At the ML-DFT-r2SCAN level, amorphous aluminum silicon titanium oxynitride (Al0.5Si0.47Ti0.03O1.524N0.151) (remark: a learned potential made the glass) shows an energy of formation per atom of -2.8 eV/atom.

According to ML-r²SCAN+D3, a-Se0.63Sb0.16Te0.11Si0.1 (remark: a learned potential made the glass) has an energy of formation per atom of -0.2 eV/atom.

According to ML-DFT-r2SCAN, amorphous strontium silicon tantalum oxynitride (Sr0.46Si0.46Ta0.08O1.398N0.122) (remark: a learned potential made the glass) has an energy of formation per atom of -3.0 eV/atom.

At the ML-DFT-r2SCAN level, a-La0.46Si0.4Mg0.14O1.63 (remark: a learned potential made the glass) shows an energy of formation per atom of -3.4 eV/atom.

According to ML-DFT-r2SCAN, amorphous Si72Sr16Al7Ti5 oxynitride with 5% N (remark: a learned potential made the glass) has an energy of formation per atom of -2.9 eV/atom.

According to ML-r²SCAN+D3, a-Si0.46As0.35Se0.19 (remark: a learned potential made the glass) has an energy of formation per atom of -0.2 eV/atom.

According to ML-r²SCAN+D3, amorphous As8Sb7Te85 (remark: a learned potential made the glass) has an energy of formation per atom of 0.1 eV/atom.

According to ML-r²SCAN+D3, a-Ge0.41Te0.33Se0.19Si0.07 (remark: a learned potential made the glass) has an energy of formation per atom of 0.0 eV/atom.

According to ML-r²SCAN+D3, a-As0.34Te0.3Se0.2Ge0.09Si0.07 (remark: a learned potential made the glass) has an energy of formation per atom of 0.0 eV/atom.

According to ML-DFT-r2SCAN, amorphous Ta38Si37La16Nb9 oxide (remark: a learned potential made the glass) has an energy of formation per atom of -3.1 eV/atom.

At the ML-DFT-r2SCAN level, a-Si0.45La0.38Al0.17O1.72 (remark: a learned potential made the glass) shows an energy of formation per atom of -3.3 eV/atom.

According to ML-DFT-r2SCAN, amorphous Si63Mg25La12 oxynitride with 36% N (remark: a learned potential made the glass) has an energy of formation per atom of -2.3 eV/atom.